# A fitted model's guesses for possibly hypothetical materials

Calculations on O₈Ra₄RhSb in Cmmm, No. 65 with ML-r²SCAN yield a cohesive energy of 4.8 eV/atom.
Calculations on Fe₇Ir₂₄Ti in I4/mmm, No. 139 with ML-r²SCAN yield an elastic constant (C44) of 217 GPa.
Calculations on NiSi₃Y₂ in Fmmm, No. 69 with ML-r²SCAN yield a resistivity times mean free path along best axis of 17 ×10⁻¹⁶ Ω m².
Calculations on CoCrO₆Sr₂ in Cm, No. 8 with ML-r²SCAN+U yield a Young's modulus of 178 GPa.
With ML-r²SCAN, we obtain for F₂HK(101̄4) in R3̄m, No. 166 a filled surface states above valence top of 0.21 eV.
Calculations on Cs3MnAlCoPt in P-3m1 with ML-r²SCAN yield an interband ε2 (1 eV) of 12.
With ML-r²SCAN, we obtain for NaNdS2 in I41/amd (at 300 K) a lattice thermal diffusivity of 2.0 mm²/s.
Calculations on Te₄TiZn₂ in I4/mmm, No. 139 with ML-r²SCAN+rVV10 yield a formation energy with spin-orbit coupling of -0.5 eV/atom.